## a-As$_{0.11}$Sb$_{0.2}$Te$_{0.58}$Se$_{0.11}$
ML-r2SCAN+D3 results
remark: a learned potential made the glass
per-atom formation energy: 0.02 eV atom⁻¹

## a-Si$_{0.66}$La$_{0.25}$Sc$_{0.09}$O$_{1.83}$
ML-r²SCAN results
remark: a learned potential made the glass
per-atom formation energy: -3.20 eV atom⁻¹

## a-Ga$_{0.11}$Si$_{0.09}$Se$_{0.53}$S$_{0.27}$
ML-r2SCAN+D3 results
remark: a learned potential made the glass
per-atom formation energy: -0.24 eV atom⁻¹

## amorphous Ti56As22Sc22 oxide
ML-r²SCAN results
remark: a learned potential made the glass
per-atom formation energy: -2.78 eV atom⁻¹

## a-Si$_{0.11}$As$_{0.16}$Te$_{0.73}$
ML-r2SCAN+D3 results
remark: a learned potential made the glass
per-atom formation energy: 0.09 eV atom⁻¹

## a-GeAlO$_{x}$N$_{y}$ (Ge:Al = 88:12, O:N = 81:19)
ML-r²SCAN results
remark: a learned potential made the glass
per-atom formation energy: -1.88 eV atom⁻¹

## a-As$_{0.19}$Te$_{0.2}$Se$_{0.61}$
ML-r2SCAN+D3 results
remark: a learned potential made the glass
per-atom formation energy: 0.05 eV atom⁻¹

## amorphous Ge29Sb12S59
ML-r2SCAN+D3 results
remark: a learned potential made the glass
per-atom formation energy: -0.23 eV atom⁻¹

## amorphous Y51Sb44Ti5 oxide
ML-r²SCAN results
remark: a learned potential made the glass
per-atom formation energy: -2.78 eV atom⁻¹

## a-Sn$_{0.34}$Ga$_{0.29}$Te$_{0.37}$
ML-r2SCAN+D3 results
remark: a learned potential made the glass
per-atom formation energy: -0.12 eV atom⁻¹

## amorphous Si48Al45Sc4Ti3 oxynitride with 30% N
ML-r²SCAN results
remark: a learned potential made the glass
per-atom formation energy: -2.42 eV atom⁻¹

## amorphous Te71La29 oxide
ML-r²SCAN results
remark: a learned potential made the glass
per-atom formation energy: -2.00 eV atom⁻¹